## AgY4Li3Se2S6 in R-3m, vacant sulfur site (Va_S), growth conditions giving the lowest defect formation energy
ML-r²SCAN+rVV10 with HSE06 band edges results
remark: further charges may be stable
E_form (EF at midgap): 3.12 eV

## Hf2CaO5 in P-1, hafnium interstitial (Hf_i), growth conditions giving the lowest defect formation energy
ML-r²SCAN with HSE06 band edges results
remark: further charges may be stable
E_form (EF at midgap): -1.00 eV

## Ga2Sb2Se3S3 in P-42m, oxygen replacing antimony (O_Sb), growth conditions giving the lowest defect formation energy
ML-r²SCAN with HSE06 band edges results
remark: further charges may be stable
E_form (EF at midgap): 1.81 eV

## Mg3SeS2 in Immm, phosphorus replacing sulfur (P_S), growth conditions giving the lowest defect formation energy
ML-r²SCAN with HSE06 band edges results
remark: further charges may be stable
E_form (EF at midgap): 0.53 eV

## PbAs4O12 in R-3, interstitial H
an ML model of the study of a defect (r²SCAN+rVV10, against HSE06's band edges) results
remark: further charges may be stable
defect formation energy E_f (EF at midgap, most favorable chemical potentials): -0.47 eV

## KAgTeSe3 in P21/m, sulfur replacing selenium (S_Se), growth conditions giving the lowest defect formation energy
ML-r²SCAN+rVV10 with HSE06 band edges results
remark: further charges may be stable
E_form (EF at midgap): 0.06 eV

## InCuLa2Se5 in Pnma, magnesium replacing copper (Mg_Cu), growth conditions giving the lowest defect formation energy
ML-r²SCAN with HSE06 band edges results
remark: further charges may be stable
E_form (EF at midgap): 0.23 eV

## ZrCaSrTe4 in P2/m, vacant tellurium site (Va_Te), growth conditions giving the lowest defect formation energy
ML-r²SCAN+rVV10 with HSE06 band edges results
remark: further charges may be stable
E_form (EF at midgap): 1.18 eV

## GaBiO3 in R32, Ga on Bi's site, in the growth that favours it most
ML-r²SCAN with HSE06 band edges results
remark: further charges may be stable
E_form (EF at midgap): 1.80 eV

## SrY2O4 in Cmcm, Zr on Y's site, in the growth that favours it most
ML-r²SCAN with HSE06 band edges results
remark: further charges may be stable
E_form (EF at midgap): -1.49 eV

## GaScSr2S5 in Cmc21, chromium replacing scandium (Cr_Sc), growth conditions giving the lowest defect formation energy
ML-r²SCAN with HSE06 band edges results
remark: further charges may be stable
E_form (EF at midgap): 0.46 eV

## C2H3InO5 in I-42d, hafnium replacing carbon (Hf_C), growth conditions giving the lowest defect formation energy
ML-r²SCAN with HSE06 band edges results
remark: further charges may be stable
E_form (EF at midgap): 2.67 eV

## CdGeAs2 in I-42d, germanium interstitial (Ge_i), growth conditions giving the lowest defect formation energy
ML-r²SCAN with HSE06 band edges results
remark: further charges may be stable
E_form (EF at midgap): 2.56 eV

## Cu2HgSnS4 in I-42m, Sb on Sn's site, in the growth that favours it most
ML-r²SCAN with HSE06 band edges results
remark: further charges may be stable
E_form (EF at midgap): 0.60 eV

## GaBe4PS4 in I-42d, lithium replacing beryllium (Li_Be)
an ML model of the study of a defect (r²SCAN, against HSE06's band edges) results
remark: further charges may be stable
defect formation energy E_f (EF at midgap, most favorable chemical potentials): 0.56 eV

## GaIn2Cu3Se6 in C2, iron replacing copper (Fe_Cu), growth conditions giving the lowest defect formation energy
ML-r²SCAN with HSE06 band edges results
remark: further charges may be stable
E_form (EF at midgap): 0.18 eV

## InCd2AgSe4 in I-42m, vacant silver site (Va_Ag), growth conditions giving the lowest defect formation energy
ML-r²SCAN+rVV10 with HSE06 band edges results
remark: further charges may be stable
E_form (EF at midgap): 0.54 eV

## WLu2O6 in P212121, nitrogen replacing oxygen (N_O), growth conditions giving the lowest defect formation energy
ML-r²SCAN with HSE06 band edges results
remark: further charges may be stable
E_form (EF at midgap): 2.18 eV

## Ga2CuAsTe2 in I-4m2, magnesium replacing copper (Mg_Cu), growth conditions giving the lowest defect formation energy
ML-r²SCAN+rVV10 with HSE06 band edges results
remark: further charges may be stable
E_form (EF at midgap): 0.70 eV

## HfSiO4 in I41/a, arsenic at an interstitial site (As_i)
an ML model of the study of a defect (r²SCAN, against HSE06's band edges) results
remark: further charges may be stable
defect formation energy E_f (EF at midgap, most favorable chemical potentials): 8.12 eV

## AlGaIn2As4 in P2221, antisite arsenic on the indium sublattice (As_In), growth conditions giving the lowest defect formation energy
ML-r²SCAN+rVV10 with HSE06 band edges results
remark: further charges may be stable
E_form (EF at midgap): 1.32 eV

## TlTaS3 in Pnma, P on S's site, in the growth that favours it most
ML-r²SCAN with HSE06 band edges results
remark: further charges may be stable
E_form (EF at midgap): 1.32 eV

## α-Tb2S3, fluorine replacing sulfur (F_S), growth conditions giving the lowest defect formation energy
ML-r²SCAN with HSE06 band edges results
remark: further charges may be stable
E_form (EF at midgap): -0.63 eV

## Y4C7 in P21/c, Al on C's site, in the growth that favours it most
ML-r²SCAN with HSE06 band edges results
remark: further charges may be stable
E_form (EF at midgap): 3.01 eV